- MnO10Ti4 (P-4c2): ML-r2SCAN meta-GGA vibrational Helmholtz free energy at 600 K -21 meV/atom
- O11Pd4Sm2 (P6/mmm): ML-r2SCAN meta-GGA vibrational Helmholtz free energy at 600 K -37 meV/atom
- Ba2BrP (R3): ML-r2SCAN meta-GGA vibrational Helmholtz free energy at 600 K -232 meV/atom
- LuO4P (I41/amd): ML-r2SCAN meta-GGA vibrational Helmholtz free energy at 600 K -7 meV/atom
- CrLaMg2N4 (P21/c): ML-r2SCAN meta-GGA vibrational Helmholtz free energy at 600 K -37 meV/atom
- Au6KMg8Rh (Cmcm): ML-r2SCAN meta-GGA vibrational Helmholtz free energy at 600 K -186 meV/atom
- MnFe(CO3)2 (P-1): ML-r²SCAN+U vibrational Helmholtz free energy at 600 K 9 meV/atom
- BeMg3O4 (Pmn21): ML-r2SCAN meta-GGA vibrational Helmholtz free energy at 600 K 6 meV/atom
- CsRbS10Sc3Y3 (C2/m): ML-r²SCAN+rVV10 vibrational Helmholtz free energy at 600 K -138 meV/atom
- CaSnSr (P4/nmm): ML-r2SCAN meta-GGA vibrational Helmholtz free energy at 600 K -220 meV/atom
- CaCo2Si (Fm-3m): ML-r2SCAN meta-GGA vibrational Helmholtz free energy at 600 K -108 meV/atom
- BaF7Ta (P21/m): ML-r2SCAN meta-GGA vibrational Helmholtz free energy at 600 K -102 meV/atom
- CoGaNNi (F-43m): ML-r2SCAN meta-GGA vibrational Helmholtz free energy at 600 K -94 meV/atom
- Li4Te3 (Pnnm): ML-r²SCAN+rVV10 vibrational Helmholtz free energy at 600 K -161 meV/atom
- CuO4SSn (Cmmm): ML-r2SCAN meta-GGA vibrational Helmholtz free energy at 600 K -62 meV/atom
- As2Co2F18In (P-1): ML-r²SCAN+U vibrational Helmholtz free energy at 600 K -72 meV/atom
- Ga2O7Ru (Pa-3): ML-r²SCAN+rVV10 vibrational Helmholtz free energy at 600 K -39 meV/atom
- CoF3Tl (Pm-3m): ML-r²SCAN+U vibrational Helmholtz free energy at 600 K -149 meV/atom
- BaBe2Cr6O12 (Pmmn): ML-r²SCAN+U vibrational Helmholtz free energy at 600 K -3 meV/atom
- BInNa2S4 (I-4): ML-r2SCAN meta-GGA vibrational Helmholtz free energy at 600 K -118 meV/atom
- LaLiO2 (P21/c): ML-r2SCAN meta-GGA vibrational Helmholtz free energy at 600 K -68 meV/atom
- HfZrGe2 (C2): ML-r2SCAN meta-GGA vibrational Helmholtz free energy at 600 K -156 meV/atom
- Ga2Ge2STe2Zn (P-3m1): ML-r²SCAN+rVV10 vibrational Helmholtz free energy at 600 K -175 meV/atom
- O6SrV2 (C2/m): ML-r2SCAN meta-GGA vibrational Helmholtz free energy at 600 K -49 meV/atom
- RbKTl2Te2 (P-3m1): ML-r²SCAN+rVV10 vibrational Helmholtz free energy at 600 K -296 meV/atom
- CaFe2Ge2 (C2/m): ML-r2SCAN meta-GGA vibrational Helmholtz free energy at 600 K -141 meV/atom
- Ca4N2Se (Cmcm): ML-r2SCAN meta-GGA vibrational Helmholtz free energy at 600 K -109 meV/atom
- LiS8Y5 (Cm): ML-r2SCAN meta-GGA vibrational Helmholtz free energy at 600 K -130 meV/atom
- Ge2LaS (Cmcm): ML-r2SCAN meta-GGA vibrational Helmholtz free energy at 600 K -175 meV/atom
- MgBeSe2 (Pmn21): ML-r²SCAN+rVV10 vibrational Helmholtz free energy at 600 K -107 meV/atom
- Al2MgS4 (I-4): ML-r²SCAN+rVV10 vibrational Helmholtz free energy at 600 K -83 meV/atom
- O5TaV (C2/c): ML-r²SCAN+U vibrational Helmholtz free energy at 600 K -44 meV/atom